Q: What does ML-HSE give for C12H12F4O8Sn (P-1)?
A: The electronic permittivity is 2.50.

Task: estimate the ML-r²SCAN result for barium lanthanum oxide (Ba$_2$La$_2$O$_5$) (Ima2, #46).
Answer: electronic permittivity by r2SCAN 3.87

Q: What does ML-HSE give for K5Ti2F13 (Cm)?
A: The electronic permittivity is 2.06.

Task: estimate the ML-r2SCAN+U and HSE06 result for triclinic Ge1 Mn1 O5 Ti1 (P-1, no. 2).
Answer: electronic permittivity 4.28